Compound; Space group; Case; Functional; Average lattice thermal conductivity κL at 300 K without isotope scattering (Boltzmann transport equation, r2SCAN) [W/m·K]
ZnAlGeN3; P21, No. 4; temperature: 300; ML-r2SCAN; 71